Machine-learning estimates, not calculations

compound & symmetry & case & method & result \\
\hline
h-BN & P63/mmc & C on N's site next to Na on B's site & ML-predicted HSE06 hybrid DFT & binding energy of the complex for (C$_{\mathrm{N}}$-Na$_{\mathrm{B}}$)[+1] from C$_{\mathrm{N}}$[+1] + Na$_{\mathrm{B}}$[0] (energy cost of separating the pair) 2.77 eV \\
magnesium oxide & - & Nb hopping between interstitial positions, +2 charge state & ML-predicted r2SCAN meta-GGA & migration barrier 1.43 eV \\